# A fitted model's guesses for materials that may not exist

Task: estimate the ML-r2SCAN with HSE06 band edges result for S on F's site in BaGa(BO3)F2 (P63/m) (remark: further charges may be stable).
Answer: (+/0) thermodynamic transition level below the conduction band edge 4.87 eV

Task: estimate the ML-r2SCAN with HSE06 band edges result for O$_{\mathrm{i}}$ in Sr$_7$Zr(BO$_3$)$_6$ (R$\bar{3}$) (remark: further charges may be stable).
Answer: (+/0) thermodynamic transition level below the conduction band edge 5.20 eV

Q: What does ML-HSE06 give for H$_{\mathrm{i}}$ in Cu$_3$P$_4$S$_3$Br$_3$ (Pnma) (remark: further charges may be stable)?
A: The (+/0) thermodynamic transition level below the conduction band edge is 2.06 eV.

Task: estimate the ML-r2SCAN with HSE06 band edges result for Ir$_{\mathrm{Ga}}$ in ordered AgGa$_{0.5}$Al$_{0.5}$Se$_2$ (I$\bar{4}$) (remark: further charges may be stable).
Answer: (+/0) thermodynamic transition level below the conduction band edge 1.23 eV

Task: estimate the ML-DD-RSH-CAM result for interstitial H in AgPtO2 (P2/m) (remark: further charges may be stable).
Answer: (+/0) thermodynamic transition level below the conduction band edge 0.07 eV

Q: What does ML-r2SCAN+rVV10 with HSE06 band edges give for Li$_{\mathrm{i}}$ in CdSnSbP (Cc) (remark: further charges may be stable)?
A: The (+/0) thermodynamic transition level below the conduction band edge is 0.00 eV.

Task: estimate the ML-r2SCAN with HSE06 band edges result for W on Nb's site in LuNbO4 (I41/a) (remark: further charges may be stable).
Answer: (+/0) thermodynamic transition level below the conduction band edge 1.40 eV

Q: What does ML-HSE06 give for Br$_{\mathrm{O}}$ in BO (R$\bar{3}$m) (remark: further charges may be stable)?
A: The (+/0) thermodynamic transition level below the conduction band edge is 2.13 eV.

Task: estimate the ML-r2SCAN with HSE06 band edges result for Zr$_{\mathrm{Y}}$ in Y$_2$SiO$_5$ (C2/c) (remark: further charges may be stable).
Answer: (+/0) thermodynamic transition level below the conduction band edge 1.04 eV

Task: estimate the ML-HSE06 result for vanadium replacing copper in copper magnesium aluminum selenide CuMg$_2$AlSe$_4$ (I$\bar{4}$2m) (remark: further charges may be stable).
Answer: (+/0) thermodynamic transition level below the conduction band edge 0.54 eV

Task: estimate the ML-HSE06 result for V$_{\mathrm{O}}$ in lanthanum aluminum oxide LaAlO$_3$ (R$\bar{3}$c) (remark: further charges may be stable).
Answer: (+/0) thermodynamic transition level below the conduction band edge 1.44 eV

Task: estimate the ML-HSE06 result for S$_{\mathrm{Zn}}$ in ordered Mg$_{0.5}$Zn$_{0.5}$S (Pna2$_1$) (remark: further charges may be stable).
Answer: (+/0) thermodynamic transition level below the conduction band edge 3.09 eV

Q: What does ML-r2SCAN with HSE06 band edges give for interstitial O in Au2(Ti2O5)(TiO3)2 (C2/c) (remark: further charges may be stable)?
A: The (+/0) thermodynamic transition level below the conduction band edge is 1.64 eV.

Task: estimate the ML-r2SCAN with HSE06 band edges result for Al$_{\mathrm{Zn}}$ in ZnGeO$_3$ (R3c) (remark: further charges may be stable).
Answer: (+/0) thermodynamic transition level below the conduction band edge 0.02 eV

Q: What does ML-HSE06 give for Ti$_{\mathrm{V}}$ in rhodium vanadium oxide RhVO$_4$ (C2/m) (remark: further charges may be stable)?
A: The (+/0) thermodynamic transition level below the conduction band edge is 1.77 eV.

Q: What does ML-r2SCAN with HSE06 band edges give for In$_{\mathrm{Cd}}$ in CdGeAsP (Cc) (remark: further charges may be stable)?
A: The (+/0) thermodynamic transition level below the conduction band edge is 0.00 eV.

Task: estimate the ML-r2SCAN+rVV10 with HSE06 band edges result for Gd$_{\mathrm{Cd}}$ in silver cadmium gallium sulfide AgCd$_2$GaS$_4$ (I$\bar{4}$2m) (remark: further charges may be stable; 4f levels left out).
Answer: (+/0) thermodynamic transition level below the conduction band edge 0.00 eV

Task: estimate the ML-HSE06 result for In on Cd's site in CdInGeN3 (Cm) (remark: further charges may be stable).
Answer: (+/0) thermodynamic transition level below the conduction band edge 0.02 eV

Task: estimate the ML-r2SCAN+rVV10 with HSE06 band edges result for a Ca atom occupying a Hg lattice site (Ca_Hg) in Ag2HgSnTe3S (Cm) (remark: further charges may be stable).
Answer: (+/0) thermodynamic transition level below the conduction band edge 0.57 eV

Task: estimate the ML-HSE06 result for F$_{\mathrm{O}}$ in GeO$_2$ (Pbcn) (remark: further charges may be stable).
Answer: (+/0) thermodynamic transition level below the conduction band edge 0.03 eV

Task: estimate the ML-r2SCAN with HSE06 band edges result for Sr$_{\mathrm{i}}$ in strontium hydride SrH$_2$ (Pnma) (remark: further charges may be stable).
Answer: (+/0) thermodynamic transition level below the conduction band edge 0.81 eV

Task: estimate the ML-r2SCAN with HSE06 band edges result for Ce$_{\mathrm{Mg}}$ in BaMgAsF (P4/nmm) (remark: further charges may be stable).
Answer: (+/0) thermodynamic transition level below the conduction band edge 0.26 eV

Task: estimate the ML-r2SCAN+rVV10 with HSE06 band edges result for V$_{\mathrm{N}}$ in PtO$_2$N$_2$ (R$\bar{3}$m) (remark: further charges may be stable).
Answer: (+/0) thermodynamic transition level below the conduction band edge 2.77 eV

Task: estimate the ML-HSE06 result for Mn$_{\mathrm{In}}$ in indium oxide In$_2$O$_3$ (Pbcn) (remark: further charges may be stable).
Answer: (+/0) thermodynamic transition level below the conduction band edge 0.93 eV